Machine-learning estimates for known or invented materials (not simulated directly):

Sr2AuHg (Fm-3m, #225)
functional: ML-DFT-r2SCAN
density: 8.2 g cm⁻³